Machine-learning estimates, not calculations

According to ML-estimated r2SCAN+rVV10, trigonal Ge2Sb2Te5 (0001) on top of tetragonal Zr3GeO8 (001) has a work of separation of 0.33 J/m^2.